1. Ga$_{0.6875}$In$_{0.3125}$As/Mg$_{0.8125}$Hg$_{0.1875}$S heterojunction, pseudomorphic on InP(001): ML-HSE06+SOC (remark: this method failed a lab check) conduction-band offset (second layer minus the first layer) 0.5 eV
2. TiGeO$_{4}$ (I$\bar{4}$m2), Ti diffusing interstitially, ion charge: 4, path: the easiest: ML-r2SCAN on a learned potential's paths migration barrier E$_{m}$ 2.0 eV
3. amorphous (SiO$_{2}$)$_{0.81}$(Al$_{2}$O$_{3}$)$_{0.083}$(B$_{2}$O$_{3}$)$_{0.054}$(Y$_{2}$O$_{3}$)$_{0.054}$: ML-r²SCAN (remark: a learned potential made the glass) low-frequency dielectric constant 5.1
4. amorphous (SiO$_{2}$)$_{0.684}$(La$_{2}$O$_{3}$)$_{0.191}$(Al$_{2}$O$_{3}$)$_{0.125}$: ML-r²SCAN (remark: a learned potential made the glass) formation energy -3.2 eV per atom
5. P63mc CdSe(0001)B on P63mc CdS(0001)A: ML-r2SCAN+rVV10 with HSE06 band edges valence-band offset (film minus the substrate) 0.4 eV
6. amorphous Ge28Si8Te64: an ML model of a learned potential ρ 5.0 g cm⁻³
7. ZrTa$_{2}$O$_{7}$ (Ima2), (010) surface, from the bulk band edges: ML-HSE VBM depth below vacuum 8.7 eV
8. hexagonal MoTe$_{2}$(0001) contacted by bcc Ta(110): ML-r2SCAN+rVV10 with HSE06 band edges (remark: this method failed a lab check) n-type barrier height 0.4 eV
9. SrZr3In5 (Cmcm): ML-r²SCAN formation energy from the elements -0.4 eV per atom
10. amorphous (Ta$_{2}$O$_{5}$)$_{0.538}$(BaO)$_{0.462}$: ML-r2SCAN+rVV10 (remark: a learned potential made the glass) formation energy -3.2 eV per atom
11. chromium in copper at 450 K: ML-r²SCAN free energy of solute segregation to grain boundaries -0.3 eV
12. In$_{0.6875}$Al$_{0.3125}$As$_{0.75}$Sb$_{0.25}$/InSb heterojunction, pseudomorphic on InAs(001): ML-HSE06+SOC (remark: this method failed a lab check) conduction-band offset (second layer minus the first layer) 0.3 eV
13. amorphous (B$_{2}$O$_{3}$)$_{0.408}$(CaO)$_{0.592}$: ML-r2SCAN+rVV10 (remark: a learned potential made the glass) E-modulus 64 GPa
14. GdLuAg3Se5 (P-1): ML-r²SCAN bulk modulus 53 GPa
15. ZrRuO$_{4}$ (I4$_{1}$md): ML-r2SCAN+U average linear thermal expansion coefficient at 300 K 3 10⁻⁶/K
16. hafnium metal (Hf) (P6$_{3}$/mmc), dilute N impurity: ML-r²SCAN solution energy E$_{sol}$ (elemental solute reference) -0.9 eV
17. CaSc on amorphous HfO2: ML-r²SCAN (remark: a learned potential made the glass) unrelaxed work of adhesion 3.3 J/m^2
18. Cu$_{6}$CrBr$_{12}$ (R$\bar{3}$): ML-r2SCAN+U+rVV10 plasma frequency ω$_{p}$ 0.8 eV
19. BaLaAlTiO$_{6}$ (F$\bar{4}$3m): ML-r²SCAN effective mass of a hole (m*$_{h}$) 1.8 m_e
20. BiPtZnSi2 (I-4m2): ML-r²SCAN bulk modulus 104 GPa
21. Al$_{4}$V$_{2}$O$_{11}$ (R32): ML-HSE ε$_{∞}$ 3.2
22. CrB/ZnTe(110): ML-r²SCAN interface energy per unit area 2.3 J/m^2
23. Au(001) on top of rhombohedral trifluoride-type AlF$_{3}$(11$\bar{2}$0): ML-r2SCAN+rVV10 (remark: this method failed a lab check) work of separation 0.3 J/m^2
24. Fr$_{2}$CdTe$_{2}$ (Ibam), neutral missing Te atom, at the Te-rich extreme: ML-r2SCAN+rVV10 formation energy E$_{f}$ 2.8 eV
25. orthorhombic Sr$_{2}$SnS$_{4}$(100)/hexagonal ZnO(11$\bar{2}$0) heterojunction, coincidence cell 2: ML-r2SCAN+rVV10 with HSE06 band edges valence-band offset (film minus the substrate) 0.3 eV
26. Ca$_{3}$Pd$_{3}$In (Cmcm), migration of the Pd vacancy, path: the easiest: ML-r2SCAN on a learned potential's paths migration barrier E$_{m}$ 1.0 eV
27. Ag2MgSiTe4 (I-4): ML-r2SCAN+rVV10 directionally averaged lattice thermal conductivity κ$_{l}$ at 300 K for a monoisotopic composition (Peierls–Boltzmann equation, r2SCAN) 0.8 W/m·K
28. P63/mmc WS2(0001) on P63mc BeO(10-10): ML-r2SCAN+rVV10 with HSE06 band edges valence-band offset (film minus the substrate) 3.0 eV
29. La$_{2}$AlGe$_{3}$ (Imm2), (010) surface: ML-r²SCAN E$_{vac}$ − E$_{F}$ 3.7 eV
30. ML BiOI contacted by AuAl$_{2}$(111): ML-r2SCAN+rVV10 rigid work of separation 0.3 J/m^2
31. C$_{10}$H$_{14}$Cl$_{4}$HgP$_{4}$ (C2/c), Cl–P antisite pair, charge: 0: ML-r2SCAN+rVV10 E$_{f}$ (close antisite pair) 3.7 eV
32. PbNd2CoO5 (Immm), neutral O vacancy, O-rich: ML-r2SCAN+U formation energy E$_{f}$ 4.5 eV